Learned estimates of DFT results for real and hypothetical materials (not simulated directly)

Compound & Symmetry & Theory & Result \\
\hline
cubic Ag₆Al₃Sn₂Ta₃V₃ & P4̄3m, #215 & ML-r2SCAN & interband ε2 (0.5 eV) 29 \\
monoclinic GaSc₂Sn & P2₁/m, #11 & ML-r2SCAN & width of hyperbolic range 0.00 eV \\
BaCoGe & P213 & ML-r2SCAN & mean phonon frequency 132 cm-1 \\
monoclinic NpO₉Pb₃Pu₂ & C2/m, #12 & ML-r2SCAN & distance to the next conduction band of its spin 0.1 eV \\